Neural-network predictions for materials that may not exist (not first-principles results):

compound  space group  theory  B [GPa]
Au1 Co1 Ni3 Rh3  Cc, no. 9  ML-DFT-r2SCAN  209
C18H18S4FeO6  P-1  ML-r2SCAN+rVV10  15
F10 Na1 Sc3  Pmma, no. 51  ML-DFT-r2SCAN  72
In4Ta3O10  I4/mmm  ML-DFT-r2SCAN  132
Nd1 Pt1 Zn1  P6_3/mmc, no. 194  ML-DFT-r2SCAN  96
Ba3 Bi1 S6  P2_1/c, no. 14  ML-DFT-r2SCAN  41
Sr2MnPtO6  I4/mmm  ML-r2SCAN+U  162
Al3 Rh1 Ta2  P6_3/mmc, no. 194  ML-DFT-r2SCAN  190
WGe  P213  ML-DFT-r2SCAN  223
Au1 B3 Fe3 Ga1 Sn4  Cc, no. 9  ML-DFT-r2SCAN  101
Ag1 Pt2 Se3  P-3m1, no. 164  ML-DFT-r2SCAN  58
Cu1 Ga4 Ir1 Sr2  Amm2, no. 38  ML-DFT-r2SCAN  57
Cd1 Cu2 Si1 Te4  I-42m, no. 121  ML-DFT-r2SCAN  56
Ag3 Ca2 Lu1 Pd18  P6_3/mmc, no. 194  ML-DFT-r2SCAN  140
Sc1 Si2 Zr3  Immm, no. 71  ML-DFT-r2SCAN  112
KBePO4  Pnma  ML-DFT-r2SCAN  71